Crystal  Symmetry  System  Method  Remark  Result
Tl2Pb2O7  P21/c  -  ML-r2SCAN+U  -  predicted band gap 0.00 eV
HfSe3 (hafnium triselenide)  P2_1/m  fluorine incorporated on the selenium sublattice  ML-HSE06  further charges may be stable  transition level above valence band (+1/0) 0.94 eV